Crystal; Symmetry; Theory; G-modulus [GPa]
WTa₇Si₁₆; F222; ML-r²SCAN; 157
MgZn3TeS3; P3m1; ML-r2SCAN+rVV10; 26.7
Os₃Sn₆FeGa₄Zn₂; P4/mmm; ML-r²SCAN; 61
InSbTe; Cm; ML-r2SCAN+rVV10; 13.9